hexagonal SnCd3ScY4Ge3 [No. 189] by ML-r²SCAN (remark: probably metallic, and in good metals electrons carry most of the heat) => minimum lattice thermal conductivity 0.671 W/(m K)